# Estimates from a network trained on simulations for known or invented materials (not first-principles results)

With ML-DFT (r2SCAN), we obtain for Sc3Ni on ZrO2 (remark: a learned potential made the glass) an unrelaxed work of separation of 4.62 J/m^2.

With ML-DFT (r2SCAN), we obtain for ReW on HfSiO4 (remark: a learned potential made the glass) an unrelaxed work of separation of 1.82 J/m^2.

With ML-DFT (r2SCAN), we obtain for CuZr on SiO2 (remark: a learned potential made the glass) an unrelaxed work of separation of 2.12 J/m^2.

Calculations on Mo3Ir on ZrO2, with 4.5 interfacial O atoms per nm² with ML-DFT (r2SCAN) (remark: a learned potential made the glass) yield an unrelaxed work of separation of 3.27 J/m^2.